Surrogate-model predictions

compound	space group	system	method	remark	result
rock-salt MgO	-	first-neighbour pair formed by the F_i defect and B substituting for Mg	ML-HSE06	-	binding energy (positive if they attract) (B_Mg(+1) + F_i(+1) → B_Mg–F_i(+2)) 0.9 eV
germanium	-	Al on Ge's site next to Zn on Ge's site	surrogate HSE06	-	binding energy (positive if they attract) (Al_Ge(-1) + Zn_Ge(-2) + h⁺ → Al_Ge–Zn_Ge(-2)) -0.41 eV
wurtzite GaN	-	Re_Ga-Ta_Ga pair	surrogate HSE06	-	binding energy (positive if they attract) (Re_Ga(-1) + Ta_Ga(0) → Re_Ga–Ta_Ga(-1)) 0.96 eV
3C-SiC	-	Ge_Si-Be_i pair	ML-predicted HSE06	shallow levels aren't counted	ε(+2/0) referenced to the valence band edge 2.14 eV
monoclinic HfO2	-	Re replacing a Hf atom next to a Sn atom occupying a Hf site	ML-HSE06	shallow levels aren't counted	+2/+1 ionization level above the VBM 2.61 eV
silicon	-	Au replacing a Si atom paired with a Cu atom at an interstitial site	ML-estimated HSE06	-	E_B (neutral) 1.22 eV
cubic diamond (C)	-	vanadium interstitial neighboring substitutional Nb	estimated DFT-HSE06	-	pairing energy (energy released on pairing) for (Nb_C–vanadiumᵢ)• from Nb_C× + vanadiumᵢ• 2.36 eV
α-quartz SiO2	-	extra H atom between lattice sites and substitutional Nb on the Si site on neighbouring sites	ML-HSE06	-	binding energy (positive if they attract) (Nb_Si(+1) + H_i(+1) → Nb_Si–H_i(+2)) -0.86 eV
tetragonal GeO2	-	S_O-Zr_Ge complex	ML-estimated HSE06	shallow levels aren't counted	E(+2/0) − E_VBM 1.02 eV
litharge-type SnO	-	Br replacing an O atom paired with S on the O site	ML-predicted HSE06	-	charge-neutral pair binding energy 0.08 eV
monoclinic ZrO2	-	Fe replacing a Zr atom next to a H_i interstitial	ML-estimated HSE06	-	binding energy (positive if they attract) (between neutral defects) 4.3 eV
ZB GaAs	-	Cl_As substitution beside a C atom occupying an As site	ML-predicted HSE06	shallow levels aren't counted	(0/-1) level measured from the valence band maximum 1.21 eV
2H-WS2	-	Cu on W's site next to Sc on W's site	ML-HSE06	shallow levels aren't counted	location of ε(0/-1) above the valence band edge 0.07 eV
HfZrO4	Pc	Cu_Zr-Mg_Hf complex, an ordered alloy	ML-estimated HSE06	-	charge-conserving binding energy for Cu_Zr(0) + Mg_Hf(+1) → Cu_Zr–Mg_Hf(+1) 1.24 eV
zinc-blende InP	-	interstitial Be in the first coordination shell of one Co atom in an interstitial position	ML-HSE06	shallow levels aren't counted	+3/+1 level below the conduction band minimum 0.51 eV
alpha-Al2O3	-	Cd_Al-Cd_Al pair	ML-predicted HSE06	shallow levels aren't counted	transition level for +1/0 relative to the VBM 0.51 eV